| Crystal | Theory | Remark | Estimated optical band gap (Tauc) [eV] |
|---|---|---|---|
| amorphous Ge28Te65Se7 | ML-r2SCAN with HSE06's shift | a learned potential made the glass; this method failed a lab check | 0.60 |
| amorphous (Ta2O5)0.471(ZnO)0.529 | ML-r2SCAN with HSE06's shift | a learned potential made the glass; this method failed a lab check | 4.71 |